Calculated results with some random noise added

compound & case & method & remark & long-range migration barrier (along [0 1 0]) [eV] \\
\hline
Ga2O3 & F(i)^+1, β-phase & approximate HSE06 & The lowest form's or the saddle's largest moves, in the smaller cell and then in HSE06, add up to over 0.8 Å, so HSE06's value is less sure; At the highest saddle the closed shell isn't the lowest electronic state & 1.74 \\